Compound; Space group; System; Theory; E_form [eV]
Br2O5; P21/c; V_O^0 center, O-rich; ML-r²SCAN; 0.23
YZnSn; P63/mmc; neutral Sn vacancy, Sn-rich; ML-r²SCAN; 2.89
Zr2Bi; C2/m; neutral Bi vacancy, Bi-rich; ML-GGA-PBEsol; 3.44
CsLaSe2; Fd-3m; V_Se^0 center, Se-rich; ML-r2SCAN+rVV10; 4.93
YMo4N5; Pca21; neutral N vacancy, N-rich; ML-r²SCAN; 1.78
C6H14Cl2N2O2Pt; Pc; neutral O vacancy, O-rich; ML-r²SCAN; 2.68
NaLa2NbO6; P21/c; V_O^0 center, O-rich; ML-HSE; 6.41
Pd2PtBi2Sb; P63/mmc; V_Pt^0 center, Pt-rich; ML-r2SCAN+rVV10; 0.69
Sr2PdCuN; P4/mmm; V_N^0 center, N-rich; ML-r²SCAN; 1.78
HfTiAs; P4/nmm; V_As^0 center, As-rich; ML-r²SCAN; 4.59
SrBi2Se4; Imma; V_Se^0 center, Se-rich; ML-r²SCAN; 2.01
YHf6Pt7Ge7; R3; neutral Hf vacancy, Hf-rich; ML-r²SCAN; 4.57
PdIrMoO6; P-31c; neutral O vacancy, O-rich; ML-r²SCAN; 3.02
NbPNCl7; P21/c; V_P^0 center, P-rich; ML-r2SCAN+rVV10; 5.51
NbN; P-6m2; V_Nb^0 center, Nb-rich; ML-r²SCAN; 4.35
MgV3Ag5S5; Cm; Vac_Ag^0 center, Ag-rich; ML-r²SCAN; 0.10
MgRhSn2; P21/c; V_Sn^0 center, Sn-rich; ML-r²SCAN; 1.38
Er3Pd6Sb5; Pmmn; neutral Sb vacancy, Sb-rich; ML-r²SCAN; 1.77
TaRu7; P-6m2; V_Ta^0 center, Ta-rich; ML-r²SCAN; 3.98
VBiSi; Pnma; Vac_Si^0 center, Si-rich; ML-r²SCAN; 1.40
Zr11GeB4; I422; neutral Zr vacancy, Zr-rich; ML-r²SCAN; 2.21
MgNbSb2; P63/mmc; neutral Sb vacancy, Sb-rich; ML-r²SCAN; 2.21
Hf7SnO16; P1; neutral Hf vacancy, Hf-rich; ML-r²SCAN; 15.88
Ba3Si4; Cmcm; neutral Ba vacancy, Ba-rich; ML-r²SCAN; 2.12